Machine-learning estimates for possibly hypothetical materials (not simulated directly)

ML-r²SCAN run on crystalline Nb₃Ag in contact with zirconia (remark: a learned potential made the glass; this method failed a lab check) finished: WF_eff = 3.70 eV
ML-r²SCAN run on Bi₃Lu in contact with zirconia (remark: a learned potential made the glass; this method failed a lab check) finished: WF_eff = 3.76 eV
ML-r²SCAN run on Ta₃Mo in contact with zirconia, interfacial oxygen 2 nm⁻² (remark: a learned potential made the glass; this method failed a lab check) finished: WF_eff = 3.92 eV
ML-r²SCAN run on crystalline Ba3YN4 on amorphous ZrO2 (remark: a learned potential made the glass; this method failed a lab check) finished: WF_eff = 3.61 eV
ML-r²SCAN run on TiZn in contact with hafnium oxide, interfacial oxygen 7 nm⁻² (remark: a learned potential made the glass; this method failed a lab check) finished: WF_eff = 3.92 eV
ML-r²SCAN run on In₃Rh in contact with silica (remark: a learned potential made the glass; this method failed a lab check) finished: WF_eff = 4.05 eV
ML-r²SCAN run on Ga₃Pt in contact with alumina (remark: a learned potential made the glass; this method failed a lab check) finished: WF_eff = 3.91 eV
ML-r²SCAN run on Rh₃Al in contact with silica (remark: a learned potential made the glass; this method failed a lab check) finished: WF_eff = 4.55 eV
ML-r²SCAN run on crystalline W₃TiN₄ in contact with zirconia, interfacial oxygen 7 nm⁻² (remark: a learned potential made the glass; this method failed a lab check) finished: WF_eff = 4.96 eV
ML-r²SCAN run on Re₃Zr in contact with alumina (remark: a learned potential made the glass; this method failed a lab check) finished: WF_eff = 3.85 eV
ML-r²SCAN run on AgCu in contact with silica (remark: a learned potential made the glass; this method failed a lab check) finished: WF_eff = 3.98 eV
ML-r²SCAN run on crystalline Nb₃MoC₄ in contact with alumina, interfacial oxygen 2 nm⁻² (remark: a learned potential made the glass; this method failed a lab check) finished: WF_eff = 5.11 eV